Estimates for ideal, clean interfaces

Formula & Theory & Remark & Work of separation W_sep [J/m2] \\
\hline
Hf3AlN (001)/Ba2ZnAs2 (110) & ML-r²SCAN+rVV10 & this method failed a lab check: work of separation & 1.3 \\
ZrSe3 (001)/GeSb2Te4 (0001) & ML-r²SCAN+rVV10 & - & 0.3 \\
Pnma NiSi(001) on I41md TaAs(101) & ML-r²SCAN+rVV10 & - & 3.1 \\
P63/mmc Hf(0001) on R-3m RbSmO2(10-14) & ML-r²SCAN+rVV10 & this method failed a lab check: work of separation & 1.6 \\
Cmcm YBO3(100) on P42/mnm MnO2(110) & ML-r²SCAN+rVV10 & - & 1.3 \\
Ce (111)/RuO2 (101) interface & ML-r²SCAN+rVV10 & this method has passed no lab check, and failed one on pairs that react & 5.3 \\
P63/mmc InSe(0001) on P-421m BaS3(100) & ML-r²SCAN+rVV10 & - & 0.3 \\
TiAl (110)/AlInN2 (110) [wurtzite (10-10)] & ML-r²SCAN+rVV10 & this method failed a lab check: work of separation & 2.5 \\
InSb (111)A/Mg2Sn (111) & ML-r²SCAN+rVV10 & - & 1 \\
hexagonal NbN (10-10)/NaYS2 (0001) & ML-r²SCAN+rVV10 & this method failed a lab check: work of separation & 0.4 \\
Er (0001)/NbFeSb (110) & ML-r²SCAN+rVV10 & this method failed a lab check: work of separation & 3.1 \\
Fm-3m TiN(100) on P63mc InN(11-20) & ML-r²SCAN+rVV10 & this method failed a lab check: work of separation & 2 \\
I-42m NiSi3P4(100) on I41/a CaZnF4(001) & ML-r²SCAN+rVV10 & - & 0.4 \\
PtAl (111)/PtSn2 (111) & ML-r²SCAN+rVV10 & - & 2.3 \\
Pm-3m VRh3(110) on Cc Cu2SiSe3(010) & ML-r²SCAN+rVV10 & this method failed a lab check: work of separation & 3.4 \\
TiN (100)/PrCd (100) & ML-r²SCAN+rVV10 & - & 1.6 \\
Pna21 CdP2(100) on Pm-3m LaAlO3(100) & ML-r²SCAN+rVV10 & - & 0.8 \\
CrSBr (001)/InF3 (11-20) & ML-r²SCAN+rVV10 & - & 0.2 \\
TlInSe2 (100)/AgAlSe2 (101) & ML-r²SCAN+rVV10 & - & 0.4 \\
NdMg2 (110)/Cs2PbCl6 (110) & ML-r²SCAN+rVV10 & this method failed a lab check: work of separation & 2.2 \\
KNO3 (11-20)/CaCN2 (01-12) & ML-r²SCAN+rVV10 & - & 0.5 \\
NdCd (100)/Zr3AlN (021) & ML-r²SCAN+rVV10 & - & 2.7 \\
WSi2 (001)/Ba2PdF6 (100) & ML-r²SCAN+rVV10 & this method failed a lab check: work of separation & 1.8 \\
P-62m Pd2Si(0001) on P63/mmc BN(0001) & ML-r²SCAN+rVV10 & this method failed a lab check: work of separation & 0.5 \\
TiRu (110)/CuAl2 (110) & ML-r²SCAN+rVV10 & - & 3.9 \\
Mo3Ga (110)/SiGe (110) & ML-r²SCAN+rVV10 & this method failed a lab check: work of separation & 3.9 \\
MgSe2 (100)/Ca4P2O (001) & ML-r²SCAN+rVV10 & - & 1.7 \\
Pm-3m NbIr3(100) on P6/mmm YB2(11-20) & ML-r²SCAN+rVV10 & - & 4.4 \\
Cd2GeAs4 (001)/ferroelectric orthorhombic ZrO2 (100) & ML-r²SCAN+rVV10 & - & 0.7 \\
Pa-3 PtAs2(110) on R-3c ScBO3(10-11) & ML-r²SCAN+rVV10 & - & 0.4 \\
hexagonal Co (0001)/CaAgAs (0001) & ML-r²SCAN+rVV10 & this method failed a lab check: work of separation & 1.2 \\
TaAs (101)/Mo2C (010) & ML-r²SCAN+rVV10 & - & 3.8 \\